Within ML-r2SCAN+rVV10, SrHf2Bi (space group P4/mmm) is found to have a plasma frequency of 3.23 eV.
rhombohedral Sr₃Ti₃Zn₁₇Ag₁₅ (space group No. 166) was studied in ML-r2SCAN, where its plasma frequency equals 2.88 eV.
Within ML-r2SCAN+rVV10, hexagonal Nb₁₆Te₇S (space group No. 187) is found to have a plasma frequency of 2.25 eV.
orthorhombic BaPdPt₂Si₂ (space group No. 63) was studied in ML-r2SCAN, where its plasma frequency equals 3.41 eV.
Within ML-r2SCAN, monoclinic YCu₂Al₅ (space group No. 8) is found to have a plasma frequency of 4.30 eV.
tetragonal Hf₂Nb₂Pd (space group No. 123) was studied in ML-r2SCAN, where its plasma frequency equals 5.04 eV.
Within ML-r2SCAN, cubic TiMo₂Sn (space group No. 216) is found to have a plasma frequency of 2.30 eV.
Within ML-r2SCAN, orthorhombic LaRhIr₂ (space group No. 63) is found to have a plasma frequency of 3.61 eV.
Within ML-r2SCAN, monoclinic MgGe₃Sn₂ (space group No. 12) is found to have a plasma frequency of 2.47 eV.
tetragonal Mn₄Fe₃Al (space group No. 123) was studied in ML-r2SCAN, where its plasma frequency equals 2.83 eV.
Within ML-r2SCAN, ScZn2Al2 (space group I4/mmm) is found to have a plasma frequency of 4.92 eV.
orthorhombic Sn₇Sb₈Pb (space group No. 47) was studied in ML-r2SCAN, where its plasma frequency equals 7.16 eV.